Surrogate-model predictions

C on O's site next to interstitial O in rutile SnO2 (space group P42/mnm) was studied in estimated HSE06, where its binding energy (positive if they attract) (C_O(+5) + O_i(0) → C_O–O_i(+5)) equals 3.05 eV.
Na diffusing interstitially in zinc-blende GaP (+1 charge state) was studied in ML-predicted r2SCAN, where its migration barrier equals 1.06 eV.
A pair made of a Se substitutional on O and a W substitutional on In in cubic In2O3 was studied in ML-estimated HSE06, where its binding energy (positive if they attract) (Fermi level at mid-gap) equals 0.07 eV.
Within ML-estimated r2SCAN, Cl migration by the interstitial mechanism in HfSiO4 (space group I41/amd) (zircon-type, charge +3) is found to have a migration barrier of 0.86 eV.
Within ML-predicted HSE06, a pair made of an As substitutional on Zn and a Zn self-interstitial in zincite (ZnO) is found to have a binding energy (positive if they attract) (As_Zn(+1) + Zn_i(+2) + 2 e⁻ → As_Zn–Zn_i(+1)) of 0.5 eV.
Hf diffusing interstitially in bixbyite Sc2O3 (+4 charge state) was studied in ML-HSE06, where its migration barrier equals 2.32 eV.
A pair made of a Ge substitutional on Si and a Fe interstitial in 4H-SiC was studied in ML-predicted HSE06, where its binding energy (positive if they attract) (Ge_Si(0) + Fe_i(+2) → Ge_Si–Fe_i(+2)) equals -0.07 eV.
A pair made of a Bi substitutional and a C self-interstitial in C (space group Fd-3m, #227) was studied in ML-HSE06, where its binding energy (positive if they attract) (Bi_C(+1) + C_i(+1) → Bi_C–C_i(+2)) equals 1.08 eV.
A pair made of a Nb substitutional on In and a Ti substitutional on Ga in CuAu-I ordered In0.5Ga0.5As (ordered alloy structure) was studied in estimated HSE06 (remark: shallow levels aren't counted), where its transition level below conduction band (+3/+1) equals 0.61 eV.
A pair made of a Ca substitutional on Cu and a Zr substitutional on Cu in Cu2O (space group Pn-3m, #224) was studied in surrogate HSE06, where its binding energy (positive if they attract) (between neutral defects) equals 1.05 eV.
A pair made of a Hf substitutional on Si and the N vacancy in β-Si3N4 was studied in estimated HSE06, where its binding energy (positive if they attract) (Fermi level at mid-gap) equals 1.92 eV.
Within ML-estimated HSE06, Fe on Hf's site next to a vacancy of O in HfO2 (space group Pca21) (remark: shallow levels aren't counted) is found to have a transition level below conduction band (+3/+2) of 5.69 eV.
Within estimated HSE06, a pair made of a Nb substitutional on Ga and the O vacancy in beta-Ga2O3 is found to have a binding energy (positive if they attract) (Nb_Ga(+1) + v_O(0) → Nb_Ga–v_O(+1)) of 0.01 eV.
Mg on Zr's site next to interstitial O in monoclinic ZrO2 (space group P21/c) was studied in surrogate HSE06 (remark: shallow levels aren't counted), where its transition level above valence band (0/-2) equals 1.75 eV.
Within ML-HSE06, Be on Sn's site next to interstitial F in alpha-SnO (space group P4/nmm) (remark: shallow levels aren't counted) is found to have a transition level above valence band (0/-1) of 0.25 eV.
A vacancy of Ga next to interstitial Cr in zinc-blende GaAs (space group F-43m) was studied in ML-estimated HSE06, where its binding energy (positive if they attract) (v_Ga(-1) + Cr_i(+1) → v_Ga–Cr_i(0)) equals 1.93 eV.